Surrogate-model predictions

| crystal | space group | case | method | migration barrier [eV] |
|---|---|---|---|---|
| SiC | F-43m | Ni migration by the interstitial mechanism, 3C, charge +1 | ML-estimated r²SCAN | 1.85 |